Q: What does ML-r2SCAN meta-GGA give for MgPt₇O₈ (space group No. 139)?
A: The modulus of rigidity (G) is 51 GPa.

Task: estimate the ML-r2SCAN meta-GGA result for Sr₂Ni₅As₂Ru₅ (space group No. 160).
Answer: modulus of rigidity (G) 54 GPa

Q: What does ML-r2SCAN meta-GGA give for SmTeN₄Br (space group No. 2)?
A: The modulus of rigidity (G) is 12.0 GPa.

Task: estimate the ML-r2SCAN meta-GGA result for La2VPd (space group P21/m).
Answer: modulus of rigidity (G) 14.7 GPa

Task: estimate the ML-r2SCAN+rVV10 result for MnGe₂S₄ (space group No. 8).
Answer: modulus of rigidity (G) 19.9 GPa

Task: estimate the ML-r2SCAN+U result for MnHfF6 (space group R-3).
Answer: modulus of rigidity (G) 16.0 GPa

Task: estimate the ML-r2SCAN+rVV10 result for LaCr₂Ag₄Bi₃Cl₄O₁₂ (space group No. 2).
Answer: modulus of rigidity (G) 17.7 GPa

Task: estimate the ML-r2SCAN meta-GGA result for Mg21O20 (space group Pmmm).
Answer: modulus of rigidity (G) 101 GPa

Task: estimate the ML-r2SCAN+rVV10 result for Y5PSe5 (space group C2/m).
Answer: modulus of rigidity (G) 45.9 GPa

Q: What does ML-r2SCAN meta-GGA give for Sc4Cu7Be (space group P-3m1)?
A: The modulus of rigidity (G) is 41.7 GPa.

Task: estimate the ML-r2SCAN meta-GGA result for ScCoGe₂ (space group No. 55).
Answer: modulus of rigidity (G) 80 GPa

Q: What does ML-r2SCAN meta-GGA give for Ti₄C₂BiSe (space group No. 187)?
A: The modulus of rigidity (G) is 84 GPa.